Estimates from a network trained on simulations for possibly hypothetical materials.

ML-DFT (r2SCAN) run on amorphous Mg68Se32 oxynitride with 26% N (remark: a learned potential made the glass) finished: energy of formation per atom = -2.03 eV/atom
ML-DFT (r2SCAN) run on Si0.8Y0.14Sc0.06O1.157N0.496 glass (remark: a learned potential made the glass) finished: energy of formation per atom = -2.44 eV/atom
ML-DFT (r2SCAN) run on 75.8SiO2–24.2Sc2O3 glass (mol%) (remark: a learned potential made the glass) finished: energy of formation per atom = -3.18 eV/atom
ML-DFT (r2SCAN) run on Si0.6Al0.4O1.137N0.442 glass (remark: a learned potential made the glass) finished: energy of formation per atom = -2.39 eV/atom
ML-DFT (r2SCAN) run on 74.6SiO2–18.3La2O3–7.1TiO2 glass (mol%) (remark: a learned potential made the glass) finished: energy of formation per atom = -3.20 eV/atom
ML-DFT (r2SCAN) run on amorphous Y60Si21Ta19 oxynitride with 34% N (remark: a learned potential made the glass) finished: energy of formation per atom = -2.74 eV/atom
ML-DFT (r2SCAN) run on amorphous As90Ta10 oxide (remark: a learned potential made the glass) finished: energy of formation per atom = -1.92 eV/atom
ML-r2SCAN+D3 run on Si21Sb12Te67 glass (remark: a learned potential made the glass) finished: energy of formation per atom = 0.02 eV/atom
ML-DFT (r2SCAN) run on 73.6SiO2–22.8MgO–3.6Ta2O5 glass (mol%) (remark: a learned potential made the glass) finished: energy of formation per atom = -2.91 eV/atom
ML-DFT (r2SCAN) run on Si0.91Y0.09O1.676N0.186 glass (remark: a learned potential made the glass) finished: energy of formation per atom = -2.75 eV/atom
ML-DFT (r2SCAN) run on Al0.47Si0.43Sr0.1O1.382N0.188 glass (remark: a learned potential made the glass) finished: energy of formation per atom = -2.82 eV/atom
ML-r2SCAN+D3 run on As14Ga11Se54S21 glass (remark: a learned potential made the glass) finished: energy of formation per atom = -0.13 eV/atom